Approximate values from a learned model for real and hypothetical materials (not first-principles results)

[ML-r2SCAN meta-GGA] F3Zn (space group Pmmn, No. 59): rms Fermi velocity = 2.91 ×10⁵ m/s
[ML-r2SCAN meta-GGA] Si4VIr4P4 (space group Pm-3m): rms Fermi velocity = 3.86 ×10⁵ m/s
[ML-r2SCAN meta-GGA] Y3HfZr8V2Cr6 (space group P3m1, No. 156): rms Fermi velocity = 1.71 ×10⁵ m/s
[ML-r2SCAN+rVV10] NiIrBi6 (space group C2/m): rms Fermi velocity = 3.66 ×10⁵ m/s
[ML-r2SCAN meta-GGA] AgNbTe3 (space group Cmcm, No. 63): rms Fermi velocity = 3.02 ×10⁵ m/s
[ML-r2SCAN meta-GGA] Y6CoS2 (space group P-62m): rms Fermi velocity = 1.98 ×10⁵ m/s
[ML-r2SCAN meta-GGA] MnRhAu2 (space group P4/mmm, No. 123): rms Fermi velocity = 4.93 ×10⁵ m/s
[ML-r2SCAN meta-GGA] SrCa15Sc14Ru7 (space group Imm2): rms Fermi velocity = 2.08 ×10⁵ m/s
[ML-r2SCAN meta-GGA] V2Se3Fe (space group R-3m): rms Fermi velocity = 1.33 ×10⁵ m/s
[ML-r2SCAN meta-GGA] Ag6Au5Al (space group Immm, No. 71): rms Fermi velocity = 11.6 ×10⁵ m/s
[ML-r2SCAN meta-GGA] Y3ZnAl3Ge2 (space group P-62m): rms Fermi velocity = 4.32 ×10⁵ m/s
[ML-r2SCAN meta-GGA] Mn3PdAu (space group Cmcm, No. 63): rms Fermi velocity = 4.95 ×10⁵ m/s
[ML-r2SCAN meta-GGA] La2Pr3Zn27Ir6Rh2 (space group Cmcm, No. 63): rms Fermi velocity = 3.51 ×10⁵ m/s
[ML-r2SCAN meta-GGA] Ba3AgSi2 (space group Pnma, No. 62): rms Fermi velocity = 2.02 ×10⁵ m/s
[ML-r2SCAN meta-GGA] TiMo2Pt (space group Cmcm): rms Fermi velocity = 3.70 ×10⁵ m/s
[ML-r2SCAN meta-GGA] Rh2AgZn3 (space group P4/mmm, No. 123): rms Fermi velocity = 8.1 ×10⁵ m/s
[ML-r2SCAN+rVV10] SiTe4PdRh2 (space group C2, No. 5): rms Fermi velocity = 3.41 ×10⁵ m/s
[ML-r2SCAN meta-GGA] Ta2Pd9Sb (space group P4/mmm, No. 123): rms Fermi velocity = 2.76 ×10⁵ m/s
[ML-r2SCAN meta-GGA] Nb4Ru (space group C2/m, No. 12): rms Fermi velocity = 5.87 ×10⁵ m/s
[ML-r2SCAN meta-GGA] Ba2Mg4Sn3As (space group P-4m2, No. 115): rms Fermi velocity = 9.4 ×10⁵ m/s
[ML-r2SCAN meta-GGA] TaHfNi6 (space group Pmm2, No. 25): rms Fermi velocity = 3.35 ×10⁵ m/s
[ML-r2SCAN meta-GGA] Y4Pd2Zn5 (space group P2/m, No. 10): rms Fermi velocity = 4.18 ×10⁵ m/s
[ML-r2SCAN meta-GGA] Sc6NbRh (space group I4/mmm, No. 139): rms Fermi velocity = 2.22 ×10⁵ m/s
[ML-r2SCAN meta-GGA] Mg2Pt2Y3 (space group C2/m, No. 12): rms Fermi velocity = 3.71 ×10⁵ m/s